Surrogate-model predictions

formula & method & remark & result \\
\hline
Fd-3m LiGa(110)/I-42d CuAlTe2(001) interface & ML-predicted r2SCAN+rVV10 & this method failed a lab check: work of separation & work per unit area to separate the interface into two free surfaces 0.93 J m⁻² \\
P63/mmc Ti3Al(0001) on P-3m1 Ti2O(10-10) & ML-predicted r2SCAN+rVV10 & - & work per unit area to separate the interface into two free surfaces 4.67 J m⁻² \\
Fd-3m PrMg2(111)/Fm-3m Cu(100) interface & ML-predicted r2SCAN+rVV10 & - & work per unit area to separate the interface into two free surfaces 2.4 J m⁻² \\
I4/m Nb4N5(100)/I4/mcm Hf2Si(001) interface & ML-predicted r2SCAN+rVV10 & - & work per unit area to separate the interface into two free surfaces 4.08 J m⁻² \\
Ag(001)/HfO2(001) (tetragonal zirconia structure) interface & ML-predicted r2SCAN+rVV10 & this method failed a lab check: a work of adhesion's change between two substrates & reversible work per unit area to separate the interface into two free surfaces 0.69 J m⁻² \\
Fe(110)/NiSi(210) (MnP structure) interface & ML-predicted r2SCAN+rVV10 & this method has passed no lab check, and failed one on pairs that react & reversible work per unit area to separate the interface into two free surfaces 3.6 J m⁻² \\
Fm-3m MgS(100) on R-3m SnSb2Te4(0001) & ML-predicted r2SCAN+rVV10 & - & work per unit area to separate the interface into two free surfaces 0.31 J m⁻² \\
Pm-3n Cr3Si(111)/P6_3/mmc Sr(0001) interface & ML-predicted r2SCAN+rVV10 & - & work per unit area to separate the interface into two free surfaces 1.9 J m⁻² \\
Pm-3m NbRh3(111) on P-3m1 La2O2Se(0001) & ML-predicted r2SCAN+rVV10 & this method failed a lab check: work of separation & work per unit area to separate the interface into two free surfaces 1.68 J m⁻² \\
C2/m CuAl(001)/I4/mcm Co2B(101) interface & ML-predicted r2SCAN+rVV10 & - & work per unit area to separate the interface into two free surfaces 3.91 J m⁻² \\
P6_3/mmc PtSb(10-10)/Fm-3m PbS(111) interface & ML-predicted r2SCAN+rVV10 & this method failed a lab check: work of separation & work per unit area to separate the interface into two free surfaces 0.42 J m⁻² \\
R-3m RbLaSe2(10-14) on F-43m BN(110) & ML-predicted r2SCAN+rVV10 & - & work per unit area to separate the interface into two free surfaces 0.39 J m⁻² \\
Pnma IrSi(010)/P6_3/mmc V2AlC(0001) interface & ML-predicted r2SCAN+rVV10 & - & work per unit area to separate the interface into two free surfaces 4.96 J m⁻² \\
R-3m Bi(01-12) on R-3m PdCoO2(01-12) & ML-predicted r2SCAN+rVV10 & - & work per unit area to separate the interface into two free surfaces 1.01 J m⁻² \\
P4/nmm TaMoN(001)/P4/mmm TiAl(001) interface & ML-predicted r2SCAN+rVV10 & - & work per unit area to separate the interface into two free surfaces 3.78 J m⁻² \\
Cmce P(010)/P6_3mc BeO(10-10) interface & ML-predicted r2SCAN+rVV10 & - & work per unit area to separate the interface into two free surfaces 0.39 J m⁻² \\
Ru(0001) on SnO2(100) (rutile structure) & ML-predicted r2SCAN+rVV10 & this method failed a lab check: a work of adhesion's change between two substrates & reversible work per unit area to separate the interface into two free surfaces 2 J m⁻² \\
Fm-3m Co2MnSi(110) on I4/mmm TiAl3(001) & ML-predicted r2SCAN+rVV10 & - & work per unit area to separate the interface into two free surfaces 4.08 J m⁻² \\
P6/mmm TaB2(0001)/R-3m RbDyO2(10-11) interface & ML-predicted r2SCAN+rVV10 & this method failed a lab check: work of separation & work per unit area to separate the interface into two free surfaces 0.74 J m⁻² \\
I4_1/a SrZnF4(101)/F-43m CdSe(110) interface & ML-predicted r2SCAN+rVV10 & - & work per unit area to separate the interface into two free surfaces 0.77 J m⁻² \\
Pm-3m NbIr3(110) on I-4 Ni3P(110) & ML-predicted r2SCAN+rVV10 & - & work per unit area to separate the interface into two free surfaces 3.85 J m⁻² \\
Ca(111)/WO2(100) (tugarinovite structure) interface & ML-predicted r2SCAN+rVV10 & this method has passed no lab check, and failed one on pairs that react & reversible work per unit area to separate the interface into two free surfaces 2.12 J m⁻² \\
Pnma Ir2Si(001)/R-3m LiPb(10-11) interface & ML-predicted r2SCAN+rVV10 & - & work per unit area to separate the interface into two free surfaces 2.45 J m⁻² \\
P-42_1m BaS3(100)/P4/mmm K2PtCl4(001) interface & ML-predicted r2SCAN+rVV10 & - & work per unit area to separate the interface into two free surfaces 0.38 J m⁻² \\